ML estimates (not first-principles results)

Q: What does ML-HSE06 give for the (10-11) surface of La2AlRhO6 (R-3) (from the bulk band edges)?
A: The ionization potential is 4.7 eV.